# Surrogate-model predictions (not simulated directly)

compound, method, remark, work of separation [J/m²]
hexagonal Ti(10-10)/rhombohedral NaTlO2(10-14) interface, ML-r2SCAN+rVV10, this method failed a lab check, 5.50
R-3m NaInS2(10-14) on P63mc CdS(0001)A, ML-r2SCAN+rVV10, this method failed a lab check, 0.61
cubic SrZrO3(100)/tetragonal ZnF2(100) interface, ML-r2SCAN+rVV10, this method failed a lab check, 1.43
"fcc Au(110)/cubic SrF2(110) interface, fit 2", ML-r2SCAN+rVV10, this method failed a lab check, 0.54
cubic YIr2(110)/cubic GaSb(110) interface, ML-r2SCAN+rVV10, this method failed a lab check, 2.63
Pm-3m Ni3Ge(111) on R-3c InF3(01-12), ML-r2SCAN+rVV10, this method failed a lab check, 0.88
fcc Pd(100)/cubic KMgF3(110) interface, ML-r2SCAN+rVV10, this method failed a lab check, 0.64
P4/mmm FePt(101) on P-4m2 AlInAs2(100) [zincblende (110)], ML-r2SCAN+rVV10, this method failed a lab check, 2.14
P63/mmc YSF(10-10) on P-3m1 SrMg2Bi2(0001), ML-r2SCAN+rVV10, this method failed a lab check, 0.52
orthorhombic BeSiN2(010)/cubic GaP(110) interface, ML-r2SCAN+rVV10, this method failed a lab check, 1.17
orthorhombic SrCaGe(100)/monoclinic Cu2GeSe3(010) interface, ML-r2SCAN+rVV10, this method failed a lab check, 1.53
I41/a BaWO4(101) on Pm-3m LaCd(110), ML-r2SCAN+rVV10, this method failed a lab check, 0.94
cubic ScNiBi(110)/cubic ScPtSb(110) interface, ML-r2SCAN+rVV10, this method failed a lab check, 2.64
P63/mmc MoS2(0001) on F-43m InP(110), ML-r2SCAN+rVV10, this method failed a lab check, 0.26
P4/mbm YB4(100) on P21/m TaS3(10-1), ML-r2SCAN+rVV10, this method failed a lab check, 1.67
rhombohedral RbHoO2(0001)/cubic YSe(100) interface, ML-r2SCAN+rVV10, this method failed a lab check, 0.19
fluorite CaF2(110)/cubic CoAl(110) interface, ML-r2SCAN+rVV10, this method failed a lab check, 0.77
L12 HfIr3(111)/monoclinic Cu2SiS3(010) interface, ML-r2SCAN+rVV10, this method failed a lab check, 2.68
tetragonal MoO2(100)/tetragonal BaNb4O6(001) interface, ML-r2SCAN+rVV10, this method failed a lab check, 1.48
I4/mcm V5Si3(100) on I-42d SiO2(100), ML-r2SCAN+rVV10, this method failed a lab check, 2.88
Fm-3m Al(110) on P-4m2 InGaAs2(112) [zincblende (110)], ML-r2SCAN+rVV10, this method failed a lab check, 1.05
CsCl-type ThTe(110)/wurtz-kesterite Ag2ZnSiS4(010) interface, ML-r2SCAN+rVV10, this method failed a lab check, 1.29
rhombohedral Y2C(0001)/tetragonal MgAs4(100) interface, ML-r2SCAN+rVV10, this method failed a lab check, 2.16
γ′-Cu3Al(021)/cubic NbC(100) interface, ML-r2SCAN+rVV10, this method failed a lab check, 2.10